Surrogate-model predictions

When the Al-ended titanium aluminum carbide 312 (0001)–nickel(111) interface is calculated with ML-estimated r2SCAN+rVV10 (remark: this method has passed no lab check, and failed one on pairs that react), the separation work is 4.38 J m-2.
We ran ML-estimated r2SCAN+rVV10 on Zr2Ni(101) [I4/mcm] grown on Sr2PdO3(001) [Immm] (remark: this method failed a lab check: work of separation) and found that its ideal work of separation (W_sep) is 2.02 J m-2.
When Sr2PdO3(001) [Immm] grown on aluminum phosphide (110) [F-43m] is calculated with ML-estimated r2SCAN+rVV10, the ideal work of separation (W_sep) is 1.01 J m-2.
We ran ML-estimated r2SCAN+rVV10 on Ni3Sn4(100) [C2/m] grown on sodium yttrium sulfide (10-14) [R-3m] (remark: this method failed a lab check: work of separation) and found that its ideal work of separation (W_sep) is 1.39 J m-2.